According to ML-r2SCAN, La4Rh3Ga (space group Pmm2) has a plasma frequency of 3.07 eV.

According to ML-r2SCAN, Sc2Ni2Ag7Pt (space group Imm2) has a plasma frequency of 3.88 eV.

At the ML-HSE06 level, Sr4Mg2B3C9O15N9 (space group P1) shows an electronic permittivity of 2.93.

According to ML-r2SCAN, Gd3MnB7 (space group Cmcm) has a bulk modulus of 155 GPa.

At the ML-r²SCAN+U and HSE06 level, Ba2KVF6 (space group P4/mmm) shows a static permittivity of 11.1.

At the ML-r²SCAN+rVV10 level, LuScNbSiO12 (space group P-1) (remark: without LO-TO splitting) shows a top optical phonon of 1333 cm⁻¹.

At the ML-r2SCAN level, the (001) face of Sr2La3GeAs2N (space group Cmcm) shows a work function of 2.19 eV.

At the ML-r2SCAN level, Ga4CoS (space group P42/mmc) shows a plasma frequency of 3.62 eV.

According to ML-r2SCAN, melt-quenched amorphous Sr0.51Ta0.33Ga0.16O1.575 (remark: a learned potential made the glass) has a predicted gap with tail states of 3.96 eV.

According to ML-r2SCAN, ZrIrSb (space group F-43m) has a mean electron mass of 0.72 electron masses.

At the ML-r²SCAN with HSE06 band edges level, the Li_Be defect in beryllium selenide (space group F-43m) (remark: further charges may be stable) shows a transition level above valence band (0/-1) of 0.49 eV.

According to an ML model of the study of adsorption in HSE06 (starting from r²SCAN+rVV10's structures), the (100) face of silver zinc tin sulfide (space group I-4) has an adsorption energy of S by HSE06 of 0.03 eV.

At the ML-r2SCAN level, C4H5N3O5 (space group Cmc21) (remark: without LO-TO splitting) shows a top optical phonon of 3611 cm⁻¹.

According to ML-r²SCAN+rVV10, Fd-3m Gd2Ti2O7(110)/Cmcm Ta3N5(001) (remark: this method failed a lab check) has a work of separation of 1.76 J/m².

At the ML-HSE06 level, the H_i defect in Sr2ZrTiO6 (space group P4mm) (remark: further charges may be stable) shows a transition level above valence band (+1/0) of 3.66 eV.

According to ML-r2SCAN, Ra7Co7Si3O25 (space group C2/m) has a bulk modulus of 96 GPa.

At the ML-r2SCAN level, UZnNi2S3O3 (space group Pnna) shows a static permittivity of 16.6.

According to ML-HSE06 + SOC, the Al0.75In0.25N/Ga0.875Al0.125N heterojunction, strained to GaN (10−10) (remark: this method failed a lab check) has an electron barrier from the first layer into the second of 0.07 eV.

According to ML-HSE06, LiSn2P3 (space group Cc) has a predicted band gap of 1.61 eV.

According to ML-r2SCAN, ZrOs deposited on Si(100) has an interface energy of 0.71 J/m².

At the ML-PBEsol level, Sc3ZrCu2 (space group P4/mmm) shows a resistivity at 300 K of 46.4 μΩ cm.

According to an ML model of the study of adsorption in HSE06+D4 (starting from r²SCAN's structures), the (021) surface of Tm4Zn9Ni9Ru2 (space group Pm) has an adsorption energy of H by HSE06+D4 of -1.04 eV.

At the ML-r²SCAN+rVV10 level, BaLaAgTe2Se (space group Cmcm) shows an energy of formation of -1.66 eV per atom.

At the ML-r²SCAN+U+rVV10 level, niobium tetrafluoride (space group Pbam) shows a hole mass of 8.3 m_e.

According to ML-HSE06, PrZrNi2As2 (space group P-3m1) (remark: 4f levels left out) has a predicted band gap of 0.00 eV.

At the ML-r²SCAN+rVV10 level, the (112) face of Hf4ZnN2 (space group Cmcm) shows a surface energy of 2.35 J/m².

At the ML-r2SCAN level, PbCd2HfO6 (space group R3) shows a hole mass of 3.4 m_e.

At the ML-r²SCAN+rVV10 level, the (Cu_Zn + Zn_Cu) defect complex in CuZn2AlTa4 (space group I-4) (charge: 0) shows an energy to exchange two nearby atoms of -0.15 eV.

At the ML-r²SCAN+rVV10 level, BGGS (space group Cm) shows a hole mass of 1.50 m_e.

At the ML-r²SCAN+rVV10 with HSE06 band edges level, Fd-3m LaNi2(100) on top of P2_1/c La2Si2O7(001) (remark: this method failed a lab check) shows an electron barrier of 2.18 eV.

According to ML-r²SCAN+U, Sr3Cr2Si3O12 (space group Ia-3d) (remark: without LO-TO splitting) has a top optical phonon of 967 cm⁻¹.

At the ML-r2SCAN level, Cu21Pd4Pt13Rh6 (space group C2/m) shows a shear modulus of 69 GPa.